Machine-learning estimates, not calculations

The Ti_Si–Li_Si pair in 3C-silicon carbide (F-43m) was studied in ML-predicted HSE06 (remark: shallow levels aren't counted), where its (0/-) defect level above the top of the valence band equals 0.48 eV.
Within ML-HSE06, the P_Hf–La_Hf pair in monoclinic hafnium oxide (remark: shallow levels aren't counted) is found to have a (2+/+) defect level above the top of the valence band of 0.28 eV.